Estimates only: a machine-learned model predicted what each named method would give, and no value below is a calculation or measurement. Some random noise has been added.

For reference, the surrogate HSE06 defect-defect binding energy for an interstitial C atom immediately neighbouring a single Nb atom replacing Si in SiGe (F-43m) (remark: all defects neutral) is 2.59 eV.
The short answer is that the surrogate HSE06 defect-defect binding energy for the Fe_Ge substitutional defect immediately neighbouring the O interstitial in SiGe, ordered as zinc blende (the real alloy is random) (remark: all defects neutral) is 0.54 eV.
The pair stabilization energy (energy saved by combining two neutral defects into a neutral complex) that surrogate HSE06 assigns to the nearest-neighbour configuration of substitutional Cr and the Sr-on-Ge substitution in germanium is 1.7 eV.
The surrogate HSE06 number for the complex binding energy (sum of the two neutral formation energies minus that of the neutral pair) of SiGe, ordered as zinc blende (the real alloy is random) containing the Sb_Si substitutional defect and Co at a site normally held by Ge as nearest neighbours is about 1.54 eV.
With surrogate HSE06, the interstitial trapping energy (energy before capture minus energy after, neutral charge states throughout) for a complex of one vacancy and three Mg on adjoining lattice sites in germanium after capturing the Ag interstitial is about 2.6 eV.
The surrogate HSE06 value of the vacancy-dopant cluster binding energy (amount by which the neutral cluster lies below all its isolated neutral parts) for a vacancy with three B and one S on neighbouring lattice sites in Si is about 4.8 eV.
The total binding energy (neutral cluster relative to all its separate neutral parts, positive if bound) for a vacancy whose nearest neighbours include three Ga in silicon, according to surrogate HSE06, is 4.2 eV.
The surrogate HSE06 data give the incremental binding energy (separate cluster and interstitial minus the combined complex, all neutral) for an extra Ni atom between lattice sites attached to the vacancy-centred N3V cluster in silicon as 1.66 eV.
Next is a pair of adjacent defects in germanium comprising one O atom in an interstitial position and the Ag_i defect (remark: all defects neutral), where surrogate HSE06 puts the defect-defect binding energy at 0.8 eV.
Turning to the Hf_Ge substitutional defect with substitutional vanadium on the Si site as its nearest neighbour in SiGe, ordered as zinc blende (the real alloy is random), the surrogate HSE06 neutral binding energy (referenced to the two isolated neutral defects, positive if pairing is favoured) amounts to 2.45 eV.
The binding energy (cost of moving the two defects far apart, all species neutral) obtained with surrogate HSE06 for a pair of adjacent defects in SiGe comprising Sc occupying one Si site and the O_Si substitutional defect is about 2.29 eV.
Q: What is the surrogate HSE06 pair binding strength (energy by which the neutral pair lies below its separate neutral constituents) for an extra Co atom between lattice sites adjacent to Mg at a site normally held by Ge in Ge (Fd-3m)? A: 1.6 eV.
The surrogate HSE06 number for the defect binding energy (pair and separate parts all uncharged, positive means bound) of the 1NN complex of a substitutional Br atom with substitutional Bi on the Si site in Si (Fd-3m) is 1.21 eV.
The surrogate HSE06 number for the neutral-interstitial binding energy of the Sc_i defect added to the Be4V cluster in Si is 2.8 eV.
Question: For a complex of one vacancy and three N on adjoining lattice sites in Ge (Fd-3m) with an interstitial Co atom attached, what is the attachment energy (one extra neutral interstitial joining a neutral cluster, positive if bound) in surrogate HSE06? Answer: 1.22 eV.
